Machine-learning estimates, not calculations

crystal  theory  remark  result
Zr(0001) coating on TiAl-ended antiperovskite-type Ti₃AlC(111)  estimated r²SCAN+rVV10  this method has passed no lab check, and failed one on pairs that react  ideal work of separation (W_sep) 3.8 J m⁻²
Pnma Ir₂Si(010)/C2/c GdNbO₄(010) interface  estimated r²SCAN+rVV10  this method failed a lab check: work of separation  separation work 1.1 J m⁻²
Pb(001) coating on monoclinic tungsten trioxide-type WO₃(−101)  estimated r²SCAN+rVV10  this method failed a lab check: a work of adhesion's change between two substrates  ideal work of separation (W_sep) 0.6 J m⁻²
R-3m Ba₂NF(01-12)/I4/mmm Sr₄As₂O(001) interface  estimated r²SCAN+rVV10  -  separation work 0.7 J m⁻²
Fm-3m KCl(100)/I-4m2 KGa₃(112) interface  estimated r²SCAN+rVV10  -  separation work 0.3 J m⁻²
P4/nmm InBi(001) on R-3c Ga2O3(10-11)  estimated r²SCAN+rVV10  this method failed a lab check: work of separation  separation work 0.6 J m⁻²
P-3m1 Sc2C(01-11) on P41212 Ti5Si4(100)  estimated r²SCAN+rVV10  -  separation work 3.5 J m⁻²
P4/mmm NbIr(101)/P2₁/c MoO₂(010) interface  estimated r²SCAN+rVV10  -  separation work 2.8 J m⁻²
Pm-3m CoAl(110)/I4/mcm Ir₃Si(110) interface  estimated r²SCAN+rVV10  -  separation work 4.9 J m⁻²
I-42m V₃S(110)/I4₁/amd MoB(001) interface  estimated r²SCAN+rVV10  -  separation work 4.2 J m⁻²
F-43m CuI(100)/P4/nmm BiOCl(001) interface  estimated r²SCAN+rVV10  -  separation work 0.2 J m⁻²
P6₃/mmc GaSe(0001)/C2/c Y₂GeO₅(20-1) interface  estimated r²SCAN+rVV10  -  separation work 0.4 J m⁻²
P4/mmm Ba₂Nb₅O₉(001)/Pnnm In₄Se₃(010) interface  estimated r²SCAN+rVV10  this method failed a lab check: work of separation  separation work 0.6 J m⁻²
Fe(110) on OsB2(210) (ruthenium diboride structure)  estimated r²SCAN+rVV10  this method has passed no lab check, and failed one on pairs that react  ideal work of separation (W_sep) 3.8 J m⁻²
I4/mmm In(110) on P63/mmc BaNiO3(10-10)  estimated r²SCAN+rVV10  this method failed a lab check: work of separation  separation work 0.9 J m⁻²
P6/mmm FeSn(20-21)/I4/mmm Bi₂O₂Se(112) interface  estimated r²SCAN+rVV10  this method failed a lab check: work of separation  separation work 1 J m⁻²
Pnma Nb2C(100) on Pm-3m MgAu(110)  estimated r²SCAN+rVV10  -  separation work 2.4 J m⁻²
Pbam Ru5Si3(100) on Pnnm CaCl2(010)  estimated r²SCAN+rVV10  this method failed a lab check: work of separation  separation work 0.8 J m⁻²
P6₃/mmc GaSe(0001)/P-3m1 HfSe₂(0001) interface  estimated r²SCAN+rVV10  -  separation work 0.3 J m⁻²
I4/mmm In(110)/P-6m2 NbN(10-10) interface  estimated r²SCAN+rVV10  -  separation work 1.2 J m⁻²
Fm-3m PtSn₂(110)/P6/mmm VB₂(10-12) interface  estimated r²SCAN+rVV10  -  separation work 2.4 J m⁻²
P6₃/mmc Ti₂InN(10-10)/I4₁md NbAs(103) interface  estimated r²SCAN+rVV10  -  separation work 1.6 J m⁻²
Fm-3m K₂Te(110)/Pnma Bi₂S₃(100) interface  estimated r²SCAN+rVV10  -  separation work 0.4 J m⁻²
P6/mmm BaAg₅(11-21)/P6/mmm YGa₂(10-11) interface  estimated r²SCAN+rVV10  -  separation work 1.8 J m⁻²